Exercise 4. Use the fact that the ML-estimated lattice constant a of CoPd$_3$O$_4$ (Pm$\bar{3}$n) is 3.895 Angstrom.
The ML-estimated forbidden gap of TaIn2Ag3Se5S2 is 0.9 eV (room temperature).